Machine-learning estimates, not calculations

We ran ML-HSE06 on a complex of Au on the Si site and a Li_i interstitial in 3C-SiC (remark: shallow levels aren't counted) and found that its transition level below conduction band (+1/0) is 1.99 eV.
We ran ML-predicted HSE06 on Na on the Sc sublattice directly beside substitutional Te on the O site in bixbyite Sc2O3 (remark: shallow levels aren't counted) and found that its +2/0 level below the conduction band minimum is 3.86 eV.
We ran ML-predicted r2SCAN on Cl_i^+3 in bixbyite Y2O3 and found that its migration barrier is 1.96 eV.
We ran ML-estimated HSE06 on Li on Al's site next to Mn on Al's site in wurtzite AlN and found that its fixed-charge binding energy for Li_Al(-1) + Mn_Al(+1) → Li_Al–Mn_Al(0) is 1.38 eV.
We ran surrogate HSE06 on the first-neighbour pair formed by the Cu interstitial and Ta substituting for Ga in zinc-blende GaAs (remark: shallow levels aren't counted) and found that its depth of the +2/+1 level below the CBM is 0.86 eV.
When a vacancy of P next to interstitial Co in zinc-blende GaP is calculated with ML-HSE06, the charge-conserving binding energy for v_P(-2) + Co_i(0) → v_P–Co_i(-2) is 2.24 eV.
We ran surrogate r2SCAN on vacancy-assisted Ag on Ge sites (with V_Ge) in charge state -6 in rutile GeO2 and found that its migration barrier is 2.32 eV.
We ran surrogate HSE06 on substitutional hafnium on the gallium sublattice next to hafnium in place of one gallium atom in wurtzite GaN (P63mc) and found that its binding energy (positive if they attract) (between neutral defects) is -0.17 eV.
When palladium on the silicon site beside palladium replacing a silicon atom in silicon is calculated with estimated HSE06, the energy gain upon Pd_Si(0) + Pd_Si(+1) → Pd_Si–Pd_Si(+1) is 1.19 eV.
When substitutional C on the O sublattice paired with an Y_Si substitution in α-quartz SiO2 (P3221) is calculated with ML-HSE06, the fixed-charge binding energy (q = -3) is -1.16 eV.
When the nearest-neighbour pair of Cd occupying one Ca site and Na on the Ca sublattice in fluorite CaF2 is calculated with ML-predicted HSE06, the neutral complex dissociation energy is 0.57 eV.
We ran ML-estimated HSE06 on Ga occupying one Zr site immediately neighbouring a single Sn atom replacing Zr in monoclinic ZrO2 (P21/c) and found that its fixed-charge binding energy (q = +1) is 0.3 eV.
We ran surrogate r2SCAN on Ga_i^+3 in C (Fd-3m) (diamond-cubic) and found that its long-range migration barrier is 2.29 eV.
We ran ML-estimated HSE06 on the N_O-Na_In pair in c-In2O3 and found that its binding energy (positive if they attract) (between neutral defects) is 3.53 eV.
We ran surrogate HSE06 on Be_B + V_B complex carrying total charge +2 in BAs (F-43m) (zinc-blende) and found that its long-range migration barrier is 3.18 eV.
When a complex of a vacant O site and interstitial Zn in wurtzite ZnO (P63mc) is calculated with surrogate HSE06 (remark: shallow levels aren't counted), the transition level above valence band (+4/+2) is 0.42 eV.
We ran ML-HSE06 on substitutional F on the O site with substitutional Ti on the Al site as its nearest neighbour in theta-Al2O3 (remark: shallow levels aren't counted) and found that its ε(0/-2) measured down from the conduction band edge is 0.18 eV.
We ran ML-predicted HSE06 on a single Sn atom replacing Ga and Be at an interstitial site on neighbouring sites in cubic GaSb and found that its binding energy (positive if they attract) (Fermi level at the valence band's top) is -0.55 eV.
We ran surrogate HSE06 on the Cl_N-S_O complex in orthorhombic Si2N2O and found that its pair binding energy at total charge 0 is 0.49 eV.
When As on O's site next to Ga on Zr's site in Hf0.5Zr0.5O2 in hafnia's polar orthorhombic form, with Hf and Zr in alternate (001) planes is calculated with estimated HSE06 (remark: shallow levels aren't counted), the -2/-4 charge-state transition energy above the VBM is 5.53 eV.
When the Ba_Zn-V_In complex in InGaZnO4 (P2/m) (an ordered alloy) is calculated with surrogate HSE06, the equilibrium binding energy at the conduction band's bottom is 0.62 eV.
We ran ML-predicted HSE06 on Al on Hf's site next to As on Hf's site in HfSiO4 (I41/amd) and found that its binding energy (positive if they attract) (Fermi level at the conduction band's bottom) is -0.55 eV.
We ran estimated HSE06 on interstitial Lu atoms, q = +1 in rhombohedral LiTaO3 and found that its hopping barrier for long-range diffusion is 1.9 eV.
We ran ML-estimated HSE06 on Nb on Si's site next to interstitial Be in beta-Si3N4 and found that its charge-conserving binding energy for Nb_Si(-1) + Be_i(0) → Nb_Si–Be_i(-1) is 1.62 eV.